Task: estimate the ML-HSE06 result for a N substitutional on O in SrSnO3 (I4/mcm, No. 140) (remark: further charges may be stable).
Answer: transition level ε(+/0) measured from the VBM 1.31 eV

Q: What does ML-r2SCAN give for ZrO2 with a crystalline Mo3NbN4 metal gate, with 7 O/nm² at the interface (remark: a learned potential made the glass; this method failed a lab check)?
A: The effective work function is 5.14 eV.

Q: What does ML-r²SCAN+rVV10 give for amorphous Sb23Ge8S55Se14 (remark: a learned potential made the glass)?
A: The Young's modulus is 17.6 GPa.

Q: What does ML-r2SCAN give for Zr3Sc6Fe2Cu5Au (P-62m)?
A: The incompressibility is 97 GPa.

Task: estimate the ML-r2SCAN result for C7H6Br2N4Zn (P21/c, No. 14).
Answer: mh 5.9 m_0

Task: estimate the ML-r2SCAN result for a neutral O vacancy in LuSc3O6 (Ia-3) (O-rich).
Answer: E_form 6.93 eV

Task: estimate the ML-r2SCAN result for non-crystalline Ti0.55Si0.45O1.69N0.21 (remark: a learned potential made the glass).
Answer: E_form -2.71 eV atom⁻¹

Task: estimate the ML-r²SCAN with HSE06 band edges result for the W5Si3/Si(001) contact, with segregated Al (remark: this method failed a lab check).
Answer: ΦBn 0.57 eV

Q: What does ML-r2SCAN give for a neutral vacant Hf site in MgHf3Rh4Sn4 (P-43m, No. 215) (hafnium chemical potential at its upper limit)?
A: The E_form is 3.77 eV.

Q: What does ML-r²SCAN+rVV10 give for monolayer InSe on Mo(111)?
A: The ideal work of separation (unrelaxed) is 4.24 J/m^2.

Q: What does ML-r2SCAN give for SnTa2O6 (R3, No. 146) (remark: without LO-TO splitting)?
A: The highest optical phonon frequency at Γ is 937 cm⁻¹.

Q: What does ML-r²SCAN+rVV10 give for the (110) surface of Sr3SiO (Pnma) (from the bulk band edges)?
A: The E_vac − E_VBM is 2.26 eV.

Q: What does ML-r²SCAN+rVV10 with HSE06 band edges give for tetragonal Fe2B(001) on top of tetragonal Cu2CdGeTe4(110) (remark: this method failed a lab check)?
A: The ΦBn is 0.17 eV.

Q: What does ML-HSE06 give for a Ga substitutional on Si in Na2MgSi5O12 clinopyroxene (remark: further charges may be stable)?
A: The transition level ε(0/-) measured from the VBM is 1.16 eV.

Q: What does ML-r2SCAN give for non-crystalline Zn0.66In0.17Ga0.17O1.17 (remark: a learned potential made the glass)?
A: The static dielectric constant is 13.0.

Task: estimate the ML-r2SCAN result for K2CdO2 (Pbcn, No. 60).
Answer: εs 9.6

Task: estimate the ML-r²SCAN and r²SCAN+rVV10 result for ordered BaTe0.25S0.75 (Cmmm, No. 65).
Answer: εs 13.2

Task: estimate the ML model of a learned potential result for non-crystalline Si0.85Ta0.11Sr0.04O1.09N0.61.
Answer: mass density ρm 3.35 g/cc

Q: What does ML-r2SCAN give for a (0001)-oriented surface of Nb5In6Cu4 (P3m1, No. 156)?
A: The S adsorption energy (r2SCAN) is -1.12 eV.

Q: What does ML-r2SCAN give for NaZrO(AsO4) (P21/c, No. 14)?
A: The εs is 12.8.

Q: What does ML-r²SCAN+rVV10 give for LiCa2I2Cl2F (P-1, No. 2)?
A: The E_f is -2.54 eV atom⁻¹.

Task: estimate the ML-r²SCANh result for TbSnO3I (C2/m).
Answer: εs 11.2

Q: What does ML-r2SCAN give for a (11-20)-oriented surface of AlSn3C3N (P3m1, No. 156)?
A: The surface energy per unit area is 1.75 J/m^2.

Q: What does ML-r²SCAN+rVV10 give for a (301)-oriented surface of Sr2GeS4 (P21, No. 4)?
A: The surface energy per unit area is 0.56 J/m^2.

Q: What does ML-r2SCAN give for Mn2Sb3Ru3Rh3Au (F-43m, No. 216)?
A: The plasma frequency is 3.46 eV.

Task: estimate the ML-r2SCAN result for a (001)-oriented surface of Nb2Ti3 (I4/mmm, No. 139).
Answer: surface energy per unit area 1.87 J/m^2

Q: What does ML-HSE06 give for the (10-10) surface of MgTi2VO6 (R3) (from the bulk band edges)?
A: The E_vac − E_VBM is 4.34 eV.

Task: estimate the ML-r²SCAN+rVV10 with HSE06 band edges result for rhombohedral LiRhO2(0001) grown on cubic CeO2(110).
Answer: valence band discontinuity ΔEv (positive if higher in the film) 1.12 eV

Task: estimate the ML-r²SCAN+rVV10 with HSE06 band edges result for P4/mbm Ta3B2(100) on Pca21 HfO2(100) (remark: this method failed a lab check).
Answer: ΦBn 1.69 eV

Q: What does an ML model of a dielectric-dependent hybrid + SOC give for Pb0.5Ba0.5ZrO3/BaTiO3, strained to KTa0.5Nb0.5O3 (001) (remark: this method failed a lab check)?
A: The valence band discontinuity ΔEv (positive if higher in the first layer) is 0.43 eV.

Task: estimate the ML-r2SCAN result for non-crystalline Ge49Se34S17 (remark: a learned potential made the glass).
Answer: static dielectric constant 18.8

Task: estimate the ML-r²SCAN with HSE06 band edges result for PdCu3 on F-terminated diamond(001) (remark: this method failed a lab check).
Answer: ΦBn 1.50 eV